1. TaCr2/AlP(001) contact: ML-DFT-r2SCAN interface energy 1.2 J/m²
2. MoB/InGaAs2(001) contact: ML-DFT-r2SCAN interface energy 1.9 J/m²
3. PtIn2/H-terminated diamond(100) contact: ML-DFT-r2SCAN interface energy 1.2 J/m²
4. ErS on BeTe(001): ML-DFT-r2SCAN interface energy -0.2 J/m²